Values estimated by a neural network for known or invented materials (not calculations).

We ran ML-r2SCAN meta-GGA on the (313) face of BiAlAg (space group Fdd2) and found that its CO adsorption energy (r2SCAN) is -0.55 eV.
When the (211) face of YCuCo (space group Imma) is calculated with ML-RPBE, the energy of adsorption of CO (GGA-RPBE) is -2.17 eV.
We ran an ML model of the study of adsorption in HSE06+D4 (starting from r2SCAN+rVV10's structures) on the (001) face of Cu2CdSnS4 (space group I-42m) and found that its HSE06+D4 adsorption energy of oxygen is 2.40 eV.
We ran ML-RPBE on the (110) face of MnAg8 (space group I4/mmm) and found that its energy of adsorption of OH (GGA-RPBE) is 0.12 eV.
We ran an ML model of the study of adsorption in HSE06+D4 (starting from r2SCAN's structures) on the (112) face of Mg2SeS (space group P-4m2) and found that its HSE06+D4 adsorption energy of hydrogen is 1.88 eV.
When the (112) surface of Ni3Al2 (space group P4/mmm) is calculated with an ML model of the study of adsorption in HSE06+D4 (starting from r2SCAN's structures), the HSE06-D4 adsorption energy of CO is -2.18 eV.
We ran ML-r2SCAN meta-GGA on the (001) face of HgBe3O4 (space group I-4m2) and found that its NH3 adsorption energy (r2SCAN) is -1.23 eV.
We ran an ML model of the study of adsorption in HSE06+D4 (starting from r2SCAN's structures) on the (102) face of Al4GeSb2O (space group I-42m) and found that its HSE06+D4 adsorption energy of sulfur is -1.46 eV.
When the (110) face of MnNi9Ge2 (space group Pmn21) is calculated with ML-r2SCAN meta-GGA, the CO adsorption energy (r2SCAN) is -2.09 eV.
We ran an ML model of the study of adsorption in HSE06+D4 (starting from r2SCAN's structures) on the (0001) face of NbIr3Os2 (space group P-3m1) and found that its HSE06+D4 adsorption energy of hydrogen is -0.69 eV.
We ran ML-RPBE on the (21-37) face of La3Hf4N8 (space group R-3m) and found that its N adsorption energy (RPBE) is 0.08 eV.
When the (103) surface of PbZn2SiN4 (space group Pmn21) is calculated with an ML model of the study of adsorption in HSE06 (starting from r2SCAN's structures), the adsorption energy E_ads of HCOO calculated with the HSE06 hybrid functional is -1.13 eV.